Approximate values: calculated results with some random noise added.

The approximate HSE06 result for the E(solute in Ge) − E(solute in Si0.25Ge0.75) of the Ge/Si0.25Ge0.75(001) heterojunction with an interfacial Ge or Si atom replaced by N (incorporated dose: 1.59x10^14 at/cm2) (remark: another sort of site lies lower; the alloy is an ordered stand-in) is 0.06 eV.
For the Ca0.5Pb0.5SnO3–La0.5Y0.5Ga0.25Sc0.75O3 heterointerface, strained to SrTiO3 (001) (remark: this method failed a lab check: barrier for electrons), the conduction band offset of La0.5Y0.5Ga0.25Sc0.75O3 with respect to Ca0.5Pb0.5SnO3 at the approximate dielectric-dependent hybrid + spin-orbit coupling level of theory is about 2.01 eV.
The table lists the approximate r²SCAN energy at the top of the highest solute-atom jump for diffusion of Nb-site W via Nb vacancies in bcc niobium as about 1.03 eV.
Within approximate PBE0, the (2−/0) charge transition level above the VBM for Ge substituting for Al complexed with Ge substituting for Al (Ge_Al–Ge_Al) in corundum (alumina) comes to 6.63 eV.
In the case of substitutional Te on Ge or Si sites at the Ge/Si(001) interface (incorporated dose: 1.69x10^14 at/cm2), the segregation energy from bulk Ge from approximate HSE06 is -0.1 eV.
With approximate r2SCAN with HSE06 band edges, the electron injection barrier for a Mo/AlN (0001) Schottky junction (remark: this method failed its lab check) is about 2.54 eV.
The approximate HSE06 prediction for the E_rel (Si site, Si0.75Ge0.25 atomic layer 2, main interface site = 0) of Mg_Ge or Mg_Si at the Si0.75Ge0.25/Si(110) interface (incorporated dose: 1.19x10^14 at/cm2) (remark: another sort of site lies lower; the alloy is an ordered stand-in) is about -0.01 eV.
Approximate HSE06 | La substituting for Zr complexed with Ti substituting for Hf (La_Zr–Ti_Hf) in ordered Hf0.5Zr0.5O2 (Pc, No. 7, atomically ordered alloy) | (2−/−) charge transition level above the VBM | 3.52 eV
With exchange and correlation described by approximate HSE06, the pair binding energy (positive = bound) for neutral defects for P substituting for Te complexed with P substituting for Te (P_Te–P_Te) in zinc telluride (F-43m, No. 216) is about -0.03 eV.
Turning to Ba2CaWO6 (112) (I4/m) grown on Ba2NF (10-14) (R-3m), the approximate r2SCAN+rVV10 with HSE06 band edges valence band offset of Ba2CaWO6 with respect to Ba2NF amounts to -2.10 eV.
The approximate HSE06 data give the (+/3+) charge transition level below the CBM for S substituting for O complexed with Ti substituting for Ga (S_O–Ti_Ga) in beta-gallium oxide (C2/m, No. 12) as 3.01 eV.
Result for Cu2ZnGeTe4 (001) (I-4) grown on Ba2SnO4 (001) (I4/mmm), approximate r2SCAN+rVV10 with HSE06 band edges level, valence band offset of Cu2ZnGeTe4 with respect to Ba2SnO4: 2.48 eV.
Applied to N substituting for O complexed with N substituting for O (N_O–N_O) in monoclinic hafnium oxide (P21/c, No. 14) (remark: N_O–N_O(+6) may not be converged), approximate HSE06 gives the metastable (5+/6+) charge transition level above the VBM as 1.2 eV.
Checked the approximate r²SCAN (1 0 0) in-plane migration barrier for Pt_i migration in monoclinic zirconia (net charge 0) (remark: The lowest form's or the saddle's largest moves, in the smaller cell and then in HSE06, add up to over 0.8 Å, so HSE06's value is less sure) and got about 1.67 eV.
When the Ir Σ3(112) CSL boundary with B solute in interstitial void no. 1 (2-fold simulation cell) is treated with approximate r²SCAN, the segregation energy per point defect is -1.27 eV.
